{"formula": "interface between Pd2B and InAs(110)", "xc": "ML-r2SCAN meta-GGA", "interface energy [J/m²]": 0.46}
{"formula": "IrTe2 on InAs(001)", "xc": "ML-r2SCAN meta-GGA", "interface energy [J/m²]": 0.66}
{"formula": "BaSi6 on Si(001), with segregated S", "xc": "ML-r2SCAN meta-GGA", "interface energy [J/m²]": -0.19}
{"formula": "interface between Hf5Ga3 and ZnO(10-10)", "xc": "ML-r2SCAN meta-GGA", "interface energy [J/m²]": -2.80}